Cl5FrK4 (space group Immm, No. 71) was studied in ML-DFT-HSE06, where its predicted electronic band gap equals 6.1 eV.

Within ML-DFT-HSE06, RbKAs (space group R-3m) is found to have a predicted electronic band gap of 0.6 eV.

AlCl4H4P (space group Pnma, No. 62) was studied in ML-DFT-HSE06, where its predicted electronic band gap equals 6.8 eV.

Within ML-PBE0, FrLiCl2 (space group P41212) is found to have a predicted electronic band gap of 6.8 eV.